These calculated values have been blurred a little, so none is exact

- theta-Al2O3, complex formed by Hf on the Al site and an O vacancy: approximate HSE06 transition level ε(+/0) measured from the VBM 3.9 eV
- wurtzite AlN (space group No. 186), complex formed by B on the Al site and an Al vacancy: approximate HSE06 (remark: B_Al–v_Al can rearrange into a lower defect) transition level ε(−/2−) measured from the VBM 2.67 eV
- orthorhombic Si2N2O, As_i diffusion, charge state +1: approximate r²SCAN (remark: At the highest saddle the closed shell isn't the lowest electronic state; If the spin changes on the way, to 2 unpaired electrons, the barrier in r2SCAN could be as low as 0.53 eV; If the spin changes on the way, to 2 unpaired electrons, the barrier in HSE06 could be as low as 0.58 eV) migration energy along [0 0 1] 1.24 eV
- alpha-quartz SiO2 (space group No. 154), complex formed by Mg on the Si site and F at an interstitial site: approximate HSE06 (remark: Mg_Si–F_i can rearrange into a lower defect; F_i can rearrange into a lower defect) association energy for (Mg_Si–F_i)′′ formed from Mg_Si′ + F_i′ (isolated defects minus complex) 0.49 eV
- 2H-WS2, complex formed by Mo on the W site and N on the S site: approximate HSE06 association energy for (Mo_W–N_S)′ formed from Mo_W× + N_S′ (isolated defects minus complex) -0.03 eV
- diamond cubic Si (space group Fd-3m), vacancy of Si next to interstitial O: approximate HSE06 association energy for neutral defects (isolated defects minus complex) 1.71 eV
- 4H-SiC (space group P63mc), Ga on Si's site next to interstitial O: approximate HSE06 association energy for Fermi level in the middle of the gap (isolated defects minus complex) -0.84 eV
- β-Ga2O3 (space group No. 12), complex formed by Al on the Ga site and In on the Ga site: approximate HSE06 association energy for Fermi level at the conduction band minimum (isolated defects minus complex) -0.16 eV
- ZrSiO4 (space group I41/amd), F on O's site next to interstitial H: approximate HSE06 transition level ε(2+/0) measured from the VBM 3.26 eV
- monoclinic HfO2 (space group P21/c), Ca on Hf's site next to S on O's site: approximate HSE06 association energy for (Ca_Hf–S_O)•• formed from Ca_Hf′′ + S_O•••• (isolated defects minus complex) 2.82 eV
- zinc-blende GaAs, complex formed by antisite As on the Ga sublattice and Mg on the Ga site: approximate HSE06 association energy for neutral defects (isolated defects minus complex) 1 eV
- molybdenite (MoS2) (space group No. 194), complex formed by W on the Mo site and a Mo vacancy: approximate HSE06 association energy for Fermi level at the valence band maximum (isolated defects minus complex) -0.18 eV
- zinc-blende GaP (space group F-43m), Si on Ga's site next to Zn on Ga's site: approximate HSE06 association energy for neutral defects (isolated defects minus complex) 2.59 eV
- HfSiO4 (space group I41/amd), Si on Hf's site next to Y on Hf's site: approximate HSE06 association energy for (Si_Hf–Y_Hf)′ formed from Si_Hf× + Y_Hf′ (isolated defects minus complex) -0.28 eV
- diamond (C), Sn-vacancy complex: approximate HSE06 association energy for (Sn_C–V_C)• formed from Sn_C× + V_C• (isolated defects minus complex) 9.39 eV
- β-Si3N4 (space group No. 176), complex formed by Hf on the Si site and a N vacancy: approximate HSE06 association energy for Fermi level at the valence band maximum (isolated defects minus complex) 1.21 eV
- tetragonal SnO, W_i diffusion, charge state +3, unpaired electrons: 1: approximate r²SCAN (remark: r2SCAN's barrier changed by +0.41 eV from the smaller supercell to the larger, so it may not be converged in the cell's size) migration barrier in the (0 0 1) plane 2.01 eV
- Cu2O (space group Pn-3m), Na on Cu's site next to Zn on Cu's site: approximate HSE06 association energy for neutral defects (isolated defects minus complex) 0.52 eV
- alpha-quartz GeO2 (space group P3121), N on O's site next to Y on Ge's site: approximate HSE06 (remark: N_O–Y_Ge can rearrange into a lower defect; the host may rearrange around N_O–Y_Ge(+1); the host may rearrange around N_O–Y_Ge(+2)) transition level ε(2+/+) measured from the VBM 1.68 eV
- alpha-GaN, complex formed by B on the Ga site and Li at an interstitial site: approximate HSE06 association energy for Fermi level at the conduction band minimum (isolated defects minus complex) -0.3 eV
- B1 MgO, complex formed by Ga on the Mg site and Ti on the Mg site: approximate HSE06 association energy for (Ga_Mg–Ti_Mg)′ formed from Ga_Mg′ + Ti_Mg× (isolated defects minus complex) 0.47 eV
- GaSb (space group F-43m), Y migration by the vacancy mechanism, zinc-blende, on Ga's site, paired with a vacancy of Ga, charge -3: approximate HSE06 (remark: The lowest form's or the saddle's largest moves, in the smaller cell and then in HSE06, add up to over 0.8 Å, so HSE06's value is less sure) three-dimensional migration energy 2.49 eV
- ZnTe (space group F-43m), Cu migration by the vacancy mechanism, zinc-blende, on Zn's site, paired with a vacancy of Zn, charge -2, unpaired electrons: 1: approximate r²SCAN (remark: At the lowest form or the saddle a carrier is only weakly bound, and spreads over much of the supercell) three-dimensional migration energy 1.03 eV
- rutile SnO2, Cl_i diffusion, charge state +1: approximate r²SCAN migration energy along [0 0 1] 1.03 eV